Surrogate-model predictions

[ML-r²SCAN+rVV10] Pm-3m HoMg (100) on Fm-3m Mg2Si (110) (remark: this method failed a lab check: work of separation): work of separation per unit area = 1.92 J/m2
[ML-r²SCAN+rVV10] Pm-3m SmRh(111) on P-3m1 Sc2C(0001): work of separation per unit area = 2.76 J/m2
[ML-r²SCAN+rVV10] Pnma BiF3 (100) on P-3m1 Ce2N2Se (01-11): work of separation per unit area = 1.03 J/m2
[ML-r²SCAN+rVV10] Imma BaPbO3(001) on Cmc21 Zn2PN3(100): work of separation per unit area = 1.22 J/m2
[ML-r²SCAN+rVV10] Fd-3m LaRh2 (110) on I41/amd YSi2 (001): work of separation per unit area = 3.78 J/m2
[ML-r²SCAN+rVV10] R-3m NaInSe2 (10-11) on P-3m1 Ac2O3 (01-11): work of separation per unit area = 1.07 J/m2
[ML-r²SCAN+rVV10] Fm-3m Xe(111) on P-3m1 Ba5Ta4O15(0001): work of separation per unit area = 0.19 J/m2
[ML-r²SCAN+rVV10] Fm-3m Cu (111) on Pm-3n Nb3Pt (111): work of separation per unit area = 3.64 J/m2
[ML-r²SCAN+rVV10] P-3m1 ThCu2P2 (10-11) on P-3m1 HfS2 (0001): work of separation per unit area = 0.64 J/m2
[ML-r²SCAN+rVV10] Cd (0001) coating on C54-structured TiSi2 (001) (remark: this method has passed no lab check, and failed one on pairs that react): interface separation energy = 1.57 J/m2
[ML-r²SCAN+rVV10] Pm-3m UO3(110) on Fm-3m Rb2O(111): work of separation per unit area = 0.77 J/m2
[ML-r²SCAN+rVV10] Pa-3 PdSb2 (100) on Cmcm NiB (010): work of separation per unit area = 1.64 J/m2
[ML-r²SCAN+rVV10] Be(0001) on TiO2-ended SrTiO3(001) (cubic perovskite structure) (remark: this method failed a lab check: a work of adhesion's change between two substrates): interface separation energy = 1.24 J/m2
[ML-r²SCAN+rVV10] Pm-3m CsBr (110) on I4/mmm Ba2SnO4 (001): work of separation per unit area = 0.44 J/m2
[ML-r²SCAN+rVV10] Pm-3m LaPd3 (100) on I-42d ZnSnP2 (110) (remark: this method failed a lab check: work of separation): work of separation per unit area = 2.34 J/m2
[ML-r²SCAN+rVV10] P6/mmm ZrB2(10-11) on Fm-3m HoTe(100): work of separation per unit area = 1.68 J/m2
[ML-r²SCAN+rVV10] Fd-3m LuRh2 (111) on P63/mmc AlTi4N3 (0001): work of separation per unit area = 5.61 J/m2
[ML-r²SCAN+rVV10] Fm-3m Pd (111) on P4/mmm MnPt (110): work of separation per unit area = 4.06 J/m2
[ML-r²SCAN+rVV10] Fm-3m ThGe(100) on I-42d CdGeAs2(101) (remark: this method failed a lab check: work of separation): work of separation per unit area = 1.13 J/m2
[ML-r²SCAN+rVV10] P6/mmm LaGa2(0001) on Cmce FeSi2(110) (remark: this method failed a lab check: work of separation): work of separation per unit area = 2.74 J/m2
[ML-r²SCAN+rVV10] Pbcm PbO (100) on P3121 GeO2 (10-10): work of separation per unit area = 0.97 J/m2
[ML-r²SCAN+rVV10] P63/mmc RhTe(10-10) on I4/mcm CuAl2(211): work of separation per unit area = 1.84 J/m2
[ML-r²SCAN+rVV10] Pm-3n V3Si (100) on I41/amd WB (001): work of separation per unit area = 4.35 J/m2
[ML-r²SCAN+rVV10] Pmmn TaNi3(100) on P63/mmc Zr(0001): work of separation per unit area = 4.42 J/m2
[ML-r²SCAN+rVV10] F-43m NiMnSb (110) on Pm-3m CsBr (110) (remark: this method failed a lab check: work of separation): work of separation per unit area = 0.64 J/m2
[ML-r²SCAN+rVV10] P63/mmc CrSb (10-10) on R-3m B (11-20) (remark: this method failed a lab check: work of separation): work of separation per unit area = 1.85 J/m2
[ML-r²SCAN+rVV10] Im-3m Mo (110) on Cmc21 Zn2PN3 (100) (remark: this method failed a lab check: work of separation): work of separation per unit area = 2.17 J/m2
[ML-r²SCAN+rVV10] P63/mmc TiSe (10-10) on P63/mmc Mg (10-10): work of separation per unit area = 0.93 J/m2
[ML-r²SCAN+rVV10] P3121 Te (10-10) on R-3m Ca2PI (10-14): work of separation per unit area = 0.62 J/m2
[ML-r²SCAN+rVV10] Fm-3m Li2Se (110) on P4/nmm BaHBr (001): work of separation per unit area = 0.23 J/m2
[ML-r²SCAN+rVV10] P6422 TaSi2 (10-10) on Cmcm BaPd (010): work of separation per unit area = 1.85 J/m2
[ML-r²SCAN+rVV10] P6/mmm SrPd5 (0001) on Fdd2 PtF4 (100) (remark: this method failed a lab check: work of separation): work of separation per unit area = 2.49 J/m2